| Crystal | Space group | Functional | Result |
|---|---|---|---|
| Nd3TlO6(1 1 0) slab | Ia-3, #206 | ML-DFT (r2SCAN) | surface energy 0.92 J/m² |
| Cd2PuLaSb2O2 | P4mm, #99 | ML-DFT (r2SCAN) | isotopically pure average lattice thermal conductivity at room temperature (r2SCAN, BTE) 2.21 W m-1 K-1 |
| Sc5Dy5As2S10(1 0 1) slab | C2/m, #12 | ML-DFT (r2SCAN) | vacuum work function 3.05 eV |
| Ag3CuV4O12 | C2 | ML-DFT (r2SCAN) | m_h* 7.8 mₑ |